{"compound": "tetragonal Ba4RuSi", "space_group": "#129", "method": "ML-DFT (r2SCAN)", "max. atomic moment [Bohr magnetons]": 0.061}
{"compound": "rhombohedral MgCr2O7", "space_group": "#166", "method": "ML-DFT (r2SCAN)", "P-wave velocity V_P [km/s]": 4.83}